* interface between Cu<sub>3</sub>Y and SiO<sub>2</sub>: ML-r²SCAN (remark: a learned potential made the glass; this method failed a lab check) effective work function of the metal on the dielectric 3.44 eV
* interface between HfNb and HfSiO<sub>4</sub>: ML-r²SCAN (remark: a learned potential made the glass; this method failed a lab check) effective work function of the metal on the dielectric 3.97 eV
* Ca3Y on amorphous HfO2: ML-r²SCAN (remark: a learned potential made the glass; this method failed a lab check) effective work function of the metal on the dielectric 3.23 eV
* interface between Rh<sub>3</sub>Ir and Al<sub>2</sub>O<sub>3</sub>, with 2 interfacial O atoms per nm²: ML-r²SCAN (remark: a learned potential made the glass; this method failed a lab check) effective work function of the metal on the dielectric 5.26 eV
* interface between Ag<sub>3</sub>Ni and ZrO<sub>2</sub>: ML-r²SCAN (remark: a learned potential made the glass; this method failed a lab check) effective work function of the metal on the dielectric 4.09 eV
* AlSc on amorphous ZrO2: ML-r²SCAN (remark: a learned potential made the glass; this method failed a lab check) effective work function of the metal on the dielectric 3.64 eV
* interface between crystalline NbPd and ZrO<sub>2</sub>: ML-r²SCAN (remark: a learned potential made the glass; this method failed a lab check) effective work function of the metal on the dielectric 3.94 eV
* interface between Al<sub>3</sub>Ag and Al<sub>2</sub>O<sub>3</sub>: ML-r²SCAN (remark: a learned potential made the glass; this method failed a lab check) effective work function of the metal on the dielectric 3.61 eV